Estimates from a network trained on simulations for real and hypothetical materials (not simulated directly)

Q: What does ML-r2SCAN+U+rVV10 give for trigonal Ca₃AuI₅ [P-3m1, #164]?
A: The estimated band gap Eg is 1.94 eV.